Machine-learning estimates, not calculations

GaN [P63mc], interstitial germanium diffusion, wurtzite, charge 0 by ML-HSE06 -> migration energy 1.2 eV
SiC, Ta on the Si site paired with a Si vacancy with charge +1, 3C by surrogate HSE06 -> migration barrier 5.93 eV
TiO2 [P42/mnm], migration of interstitial Fe, rutile, charge +3 by ML-estimated r2SCAN -> long-range migration barrier 1.07 eV
Al2O3 [C2/m], Mo atom at an interstitial site carrying total charge +1, θ-phase by ML-estimated r2SCAN -> long-range migration barrier 0.59 eV
MoS2 [P63/mmc], interstitial P diffusion, bulk 2H, charge +3 by ML-predicted r2SCAN -> migration barrier 1.42 eV
ZnO, La_Zn with a neighbouring V_Zn [-1], wurtzite by ML-predicted r2SCAN -> activation energy for migration 1.57 eV
GaSb [F-43m], +2 state of Pd_i, zinc-blende by ML-r2SCAN -> activation energy for migration 0.48 eV
fluorite CaF2, S atom at an interstitial site in the -2 charge state by ML-r2SCAN -> rate-limiting migration barrier 0.87 eV
Sc2O3 [Ia-3], Cu migration by the interstitial mechanism, bixbyite, charge +1 by ML-predicted HSE06 -> energy barrier for diffusion (excluding formation) 0.83 eV
Cu2O [Pn-3m], interstitial Ar atoms, q = 0, cuprite by estimated r2SCAN -> hopping barrier for long-range diffusion 0.38 eV
Si3N4, 0 state of diffusing Zn interstitials, β-phase by surrogate HSE06 -> migration energy 0.16 eV
ZnSe [F-43m], interstitial Ga with charge -1, zinc-blende by ML-estimated r2SCAN -> migration barrier 0.91 eV
Y3Al5O12, Ta_i^+5, garnet by ML-predicted r2SCAN -> migration barrier 1.72 eV
SiO2 [P3221], I substituting O and migrating via a O vacancy in the +1 charge state, α-quartz by surrogate r2SCAN -> activation energy for migration 4.37 eV
GeO2, C_O–V_O complex carrying total charge -2, α-quartz by surrogate HSE06 -> migration barrier 3.56 eV
BAs [F-43m], vanadium migration by the interstitial mechanism, zinc-blende, charge -1 by surrogate DFT-r2SCAN -> migration barrier 2.33 eV
SnO [P4/nmm], S migration by the interstitial mechanism, tetragonal, charge 0 by ML-estimated HSE06 -> migration enthalpy 0.89 eV
MgO, Re substituting Mg and migrating via a Mg vacancy with charge -2, rock-salt by ML-estimated HSE06 -> diffusion barrier 2.69 eV
LaAlO3 [R-3c], Zr(i) carrying total charge +4, rhombohedral by ML-estimated r2SCAN -> energy barrier for diffusion (excluding formation) 2.84 eV
Ga2O3, Re on Ga moving with a neighbouring V_Ga, q = -2, β-phase by surrogate r2SCAN -> migration barrier 2.58 eV
YOF, S_i with charge +2, rhombohedral by ML-HSE06 -> migration barrier 1.51 eV
ZrO2, Na interstitial with charge +1, monoclinic by ML-r2SCAN -> migration barrier 2.35 eV
ZnTe [F-43m], Si interstitial in the +2 charge state, zinc-blende by ML-predicted HSE06 -> migration barrier 0.78 eV
bulk hexagonal BN, interstitial Se [-2] by surrogate r2SCAN -> migration barrier 0.58 eV
ZrN [Fm-3m], Br migration by the vacancy mechanism, rock-salt, on Zr's site, paired with a vacancy of Zr by estimated r2SCAN -> diffusion barrier 3.36 eV
Pt [Fm$\bar{3}$m, #225], vanadium–vacancy pair moving on the Pt sublattice, fcc by estimated r2SCAN -> migration barrier 1.24 eV
germanium, Br_Ge with a neighbouring V_Ge [+1] by ML-predicted r2SCAN -> activation energy for migration 1.48 eV
orthorhombic YF3, Pd on interstitial sites in charge state +2 by ML-estimated r2SCAN -> long-range migration barrier 1.68 eV
TaN [P-6m2], substitutional O on the Ta sublattice diffusing with a Ta vacancy, WC-type by surrogate r2SCAN -> migration energy 3.86 eV
LiTaO3 [R3c], interstitial silicon diffusion, rhombohedral, charge 0 by ML-r2SCAN -> activation energy for migration 0.96 eV
bixbyite In2O3, diffusing W interstitials [+2] by ML-predicted HSE06 -> migration barrier 1.65 eV
orthorhombic Si2N2O, -1 state of I interstitial by surrogate r2SCAN -> migration barrier 0.8 eV